Surrogate-model predictions

At the ML-predicted r²SCAN+rVV10 level, I4/mmm Sr2TiO4(110) on Fd-3m Si(100) shows an ideal work of separation of 1.2 J/m².
According to ML-predicted r²SCAN+rVV10, the ε-GaSe(0001)/RbHoO2(10-11) interface has an ideal work of separation of 0.26 J/m².
According to ML-predicted r²SCAN+rVV10, the AuSn(10-10)/InP(100) interface (remark: this method failed a lab check: work of separation) has an ideal work of separation of 1.34 J/m².
According to ML-predicted r²SCAN+rVV10, Fm-3m Pt(111) on P-3m1 CaMg2N2(0001) (remark: this method failed a lab check: work of separation) has an ideal work of separation of 2 J/m².
At the ML-predicted r²SCAN+rVV10 level, the SrF2(111)/TbN(100) interface shows an ideal work of separation of 0.61 J/m².
At the ML-predicted r²SCAN+rVV10 level, I4/mmm SrO2(001) on Fm-3m K2PtCl6(100) shows an ideal work of separation of 0.23 J/m².
According to ML-predicted r²SCAN+rVV10, the Sm(0001)/Sr4As2O(001) interface (remark: this method failed a lab check: work of separation) has an ideal work of separation of 1 J/m².
At the ML-predicted r²SCAN+rVV10 level, Fm-3m Pd(100) on P21/c Ca3WO6(010) (remark: this method failed a lab check: work of separation) shows an ideal work of separation of 1.46 J/m².
According to ML-predicted r²SCAN+rVV10, the Ni(111)/Ag2MoO4(111) interface (remark: this method failed a lab check: work of separation) has an ideal work of separation of 1.26 J/m².
At the ML-predicted r²SCAN+rVV10 level, Ga(010) on top of NbSi2(11−21) (remark: this method has passed no lab check, and failed one on pairs that react) shows an ideal work of separation of 2.29 J/m².
According to ML-predicted r²SCAN+rVV10, Ag(001) on top of Sr-ended SrVO3(001) (remark: this method has passed no lab check, and failed one on pairs that react) has an ideal work of separation of 0.86 J/m².
According to ML-predicted r²SCAN+rVV10, I4/mmm ZrH2(101) on P42/mnm MgH2(101) (remark: this method failed a lab check: work of separation) has an ideal work of separation of 1.43 J/m².
At the ML-predicted r²SCAN+rVV10 level, the Zr(0001)/Na(110) interface shows an ideal work of separation of 1.3 J/m².
According to ML-predicted r²SCAN+rVV10, the FeAl6(100)/GaSb(110) interface (remark: this method failed a lab check: work of separation) has an ideal work of separation of 1.36 J/m².
According to ML-predicted r²SCAN+rVV10, the CaGeN2(001)/Sr2B2O5(001) interface has an ideal work of separation of 1.36 J/m².
According to ML-predicted r²SCAN+rVV10, the ZrGe(001)/Ag(110) interface has an ideal work of separation of 1.96 J/m².